orthorhombic La₄NiRh₂ in Fdd2, no. 43
functional: ML-r²SCAN
predicted band gap: 0.00 eV

monoclinic Hf₂Si₄Zr₃ in P2₁/c, no. 14
functional: ML-r²SCAN
predicted band gap: 0.00 eV